Surrogate-model predictions

| Formula | System | Theory | Migration enthalpy [eV] |
|---|---|---|---|
| SiC | Sr_i, q = +2, 3C | estimated r2SCAN | 2.3 |